Properties predicted by machine learning for real and hypothetical materials (not calculations)

ML-G0W0 with spin-orbit coupling run on Mg4Se3Te (space group R3m, no. 160) finished: estimated band gap = 3.11 eV
ML-HSE06 run on Zn5Hf2N6 (space group P-1, no. 2) finished: estimated band gap = 2.25 eV
ML-GW (G0W0@r2SCAN) run on LaNpO4 (space group I41/amd, no. 141) finished: estimated band gap = 1.91 eV
ML-HSE06 run on K3SbS4 (space group Pnma, no. 62) finished: estimated band gap = 3.27 eV
ML-HSE06 run on SrTiF5 (space group P21/c, no. 14) finished: estimated band gap = 3.37 eV
ML-HSE06 run on Al2BiSb (space group Pna21, no. 33) finished: estimated band gap = 1.34 eV
ML-DD-r2SCANH with spin-orbit coupling run on V3Ge2SeS5O (space group P-1, no. 2) finished: estimated band gap = 1.05 eV
ML-G0W0@HSE06 with spin-orbit coupling run on Ga2TeSe (space group P-6m2, no. 187) finished: estimated band gap = 1.22 eV
ML-HSE06 run on InMn2O4 (space group Imma) finished: estimated band gap = 1.60 eV
ML-HSE06 run on BaLi4BeSn2Se2S6 (space group Cm, no. 8) finished: estimated band gap = 3.13 eV
ML-HSE06 run on Ba4Sc2Si4O15 (space group P-31c, no. 163) finished: estimated band gap = 6.24 eV
ML-HSE06 run on Bi2HgGa8N8 (space group R-3m) finished: estimated band gap = 0.00 eV
ML-HSE06 run on CdLa6OsI12 (space group P3, no. 143) finished: estimated band gap = 0.85 eV
ML-HSE06 run on SrPb2NdAlTi3O12 (space group P1, no. 1) (remark: 4f levels left out) finished: estimated band gap = 3.27 eV
ML-DD-RSH-CAM with spin-orbit coupling run on CsMgAs (space group P4/nmm, no. 129) finished: estimated band gap = 2.04 eV
ML-HSE06 run on Ga3AgSe3Cl (space group P21/c) finished: estimated band gap = 2.39 eV
ML-HSE06 run on Cs2W2O7 (space group P21/c) finished: estimated band gap = 4.00 eV
ML-G0W0 with spin-orbit coupling run on Al2Ge3O9 (space group P321, no. 150) finished: estimated band gap = 6.75 eV
ML-G0W0 with spin-orbit coupling run on Na6HgTe3 (space group I4/mmm, no. 139) finished: estimated band gap = 2.41 eV
ML-HSE06 run on MgSc2SnSb2S8 (space group Pmmm, no. 47) finished: estimated band gap = 1.11 eV
ML-HSE06 run on Cu2W(ReO4)2 (space group R-3m) finished: estimated band gap = 1.54 eV
ML-HSE06 run on C38H30N2O2 (space group P-1, no. 2) finished: estimated band gap = 3.30 eV
ML-HSE06 run on BaHgPtO4 (space group Imma) finished: estimated band gap = 2.21 eV
ML-HSE06 run on YScTe2 (space group R3m, no. 160) finished: estimated band gap = 0.00 eV
ML-HSE06 run on SmPdCoO5 (space group P-42m, no. 111) (remark: 4f levels left out) finished: estimated band gap = 1.63 eV
ML-G0W0 with spin-orbit coupling run on Ag3Cd2Al3Se8 (space group P-4, no. 81) finished: estimated band gap = 2.18 eV
ML-DD-RSH-CAM with spin-orbit coupling run on Ga2TeSe2 (space group I41md, no. 109) finished: estimated band gap = 2.92 eV
ML-HSE06 run on Ca2SBr2 (space group P-3m1, no. 164) finished: estimated band gap = 4.59 eV
ML-HSE06 run on Y2SnBr2 (space group R-3m) finished: estimated band gap = 0.28 eV
ML-HSE06 run on K16H8SBrCl7O7 (space group P21/m, no. 11) finished: estimated band gap = 4.34 eV
ML-HSE06 run on PSe (space group Pbcn, no. 60) finished: estimated band gap = 1.45 eV
ML-HSE06 run on Na2AlF6 (space group P42/mmc, no. 131) finished: estimated band gap = 0.28 eV